# Predictions of a model fitted to DFT for real and hypothetical materials (not first-principles results)

ML-DFT-HSE06 predicts that NaZrVO5 [C2/c, no. 15] has an estimated band gap of 4.24 eV.
ML-DFT-HSE06 gives KTP-type KGa(PO4)F an estimated band gap of 6.44 eV.